Surrogate-model predictions for materials that may not exist (not simulated directly)

We ran ML-r2SCAN+rVV10 with HSE06 band edges on Fm-3m NdSe(100) on P42/mnm SnO2(100), fit 2 (remark: this method failed a lab check; 4f levels left out) and found that its barrier height ΦBn is -0.61 eV.
When a film of tetragonal tungsten monoboride (001) on α-Mg3Sb2(10-11) is calculated with ML-r2SCAN+rVV10 with HSE06 band edges (remark: this method failed a lab check), the barrier height ΦBn is 0.12 eV.
When a film of rock-salt neodymium monosulfide (100) on gadolinium oxytelluride (102) [I4/mmm] is calculated with ML-r2SCAN+rVV10 with HSE06 band edges (remark: this method failed a lab check; 4f levels left out), the barrier height ΦBn is 0.22 eV.
When Pm-3m MgAg(100) on Fd-3m Si(100) is calculated with ML-r2SCAN+rVV10 with HSE06 band edges (remark: this method failed a lab check), the barrier height ΦBn is 0.54 eV.